a-IGTO (In:Sn:Ga = 51:30:19) was studied in ML-DFT (r2SCAN) (remark: a learned potential made the glass), where its static dielectric constant ε_0 equals 15.0. Within ML-DFT (r2SCAN), a-Al-Ti-Nb-Si-O (cation ratio Al:Ti:Nb:Si = 67:17:12:4) (remark: a learned potential made the glass) is found to have a static dielectric constant ε_0 of 12.5. a-Si35La5.7O20.8N38.5 was studied in ML-DFT (r2SCAN) (remark: a learned potential made the glass), where its static dielectric constant ε_0 equals 10.2. amorphous Ti51Ge29Si20 oxide was studied in ML-DFT (r2SCAN) (remark: a learned potential made the glass), where its static dielectric constant ε_0 equals 11.5. Within ML-DFT (r2SCAN), amorphous germanium-antimony-tellurium-selenium (21 at.% Ge, 23 at.% Sb, 9 at.% Te and 47 at.% Se) (remark: a learned potential made the glass) is found to have a static dielectric constant ε_0 of 22.1. Within ML-DFT (r2SCAN), amorphous Bi56Hf25Pt19 oxide (remark: a learned potential made the glass) is found to have a static dielectric constant ε_0 of 22.6. Within ML-DFT (r2SCAN), amorphous La83Al10W7 oxynitride with 18% N (remark: a learned potential made the glass) is found to have a static dielectric constant ε_0 of 25.7. amorphous Lu83P12Al5 oxide was studied in ML-DFT (r2SCAN) (remark: a learned potential made the glass), where its static dielectric constant ε_0 equals 13.5. Within ML-DFT (r2SCAN), silicon boron aluminum oxynitride glass (B/(Si+B+Al) = 0.28, Al/(Si+B+Al) = 0.25, N/(N+O) = 0.35) (remark: a learned potential made the glass) is found to have a static dielectric constant ε_0 of 5.97. Within ML-DFT (r2SCAN), a-Sn-Hf-Y-In-O (cation ratio Sn:Hf:Y:In = 51:22:15:12) (remark: a learned potential made the glass) is found to have a static dielectric constant ε_0 of 16.3. amorphous Al77In23 oxynitride with 11% N was studied in ML-DFT (r2SCAN) (remark: a learned potential made the glass), where its static dielectric constant ε_0 equals 10.5. amorphous germanium-phosphorus-tellurium-selenium (29 at.% Ge, 22 at.% P, 25 at.% Te and 24 at.% Se) was studied in ML-DFT (r2SCAN) (remark: a learned potential made the glass), where its static dielectric constant ε_0 equals 18.9. Within ML-DFT (r2SCAN), amorphous Si77C23 at 2.555 g/cm³ (remark: a learned potential made the glass) is found to have a static dielectric constant ε_0 of 18.2. Within ML-DFT (r2SCAN), amorphous B40Ti23Si22Zr15 oxide (remark: a learned potential made the glass) is found to have a static dielectric constant ε_0 of 8.5. amorphous cobalt-carbon-nitrogen (65 at.% Co, 10 at.% C and 25 at.% N, ρ = 2.279 g/cm³) was studied in ML-DFT (r2SCAN) (remark: a learned potential made the glass), where its static dielectric constant ε_0 equals 15.2. Within ML-DFT (r2SCAN), silver-germanium-antimony metallic glass (77 at.% Ag, 9 at.% Ge and 14 at.% Sb) (remark: a learned potential made the glass) is found to have a static dielectric constant ε_0 of 21.1.